Estimates from a network trained on simulations for materials that may not exist.

| formula | space group | system | method | remark | acceptor ionization energy (0/-) [eV] |
|---|---|---|---|---|---|
| tetragonal AgCuZnSnSe4 | I-4 | Sn-site Al (Al_Sn) | ML-DD-RSH-CAM | further charges may be stable | 0.14 |
| orthorhombic ZrO2 (zirconia) | Pbca | Zr-site Nb (Nb_Zr) | ML-hybrid DFT (HSE06) | further charges may be stable | 4.39 |